Estimates from a network trained on simulations for possibly hypothetical materials (not simulated directly):

formula, method, remark, unrelaxed work of separation [J/m²]
"Sb3W on ZrO2, with 7 O/nm² at the interface", ML-DFT-r2SCAN, a learned potential made the glass, 1.97
Bi3Nb on HfO2, ML-DFT-r2SCAN, a learned potential made the glass, 0.24
Ni3Ti on amorphous HfSiO4, ML-DFT-r2SCAN, a learned potential made the glass, 1.60
Ir3Cd on SiO2, ML-DFT-r2SCAN, a learned potential made the glass, 0.43
crystalline IrTa on SiO2, ML-DFT-r2SCAN, a learned potential made the glass, 2.29
"crystalline Cd on HfSiO4, with 7 O/nm² at the interface", ML-DFT-r2SCAN, a learned potential made the glass, 2.27
crystalline Cr3Hf on HfO2, ML-DFT-r2SCAN, a learned potential made the glass, 3.85
Cr3Hf on amorphous Al2O3, ML-DFT-r2SCAN, a learned potential made the glass, 3.08
crystalline Ti3AlC4 on HfO2, ML-DFT-r2SCAN, a learned potential made the glass, 3.55
largely disordered Ta3Ca on ZrO2, ML-DFT-r2SCAN, a learned potential made the glass, 4.31
Ca3Cr on Al2O3, ML-DFT-r2SCAN, a learned potential made the glass, 2.90
IrTc on amorphous ZrO2 with 4.5 O/nm² between them, ML-DFT-r2SCAN, a learned potential made the glass, 2.69
Lu3Sr on HfO2, ML-DFT-r2SCAN, a learned potential made the glass, 3.45
BaAu on HfO2, ML-DFT-r2SCAN, a learned potential made the glass, 1.97
"largely disordered Al3Pt on Al2O3, with 7 O/nm² at the interface", ML-DFT-r2SCAN, a learned potential made the glass, 2.87
Ta3Zr on HfSiO4, ML-DFT-r2SCAN, a learned potential made the glass, 2.42
largely disordered PtPb on Al2O3, ML-DFT-r2SCAN, a learned potential made the glass, 0.44
ScNi on HfO2, ML-DFT-r2SCAN, a learned potential made the glass, 3.50
Pt3Ti on amorphous SiO2, ML-DFT-r2SCAN, a learned potential made the glass, 0.66
Au3Mg on ZrO2, ML-DFT-r2SCAN, a learned potential made the glass, 1.50
LaZr on Al2O3, ML-DFT-r2SCAN, a learned potential made the glass, 2.88
crystalline CaWN2 on HfO2, ML-DFT-r2SCAN, a learned potential made the glass, 2.48
crystalline IrNb on HfO2, ML-DFT-r2SCAN, a learned potential made the glass, 3.78
Sn3Zn on HfO2, ML-DFT-r2SCAN, a learned potential made the glass, 0.57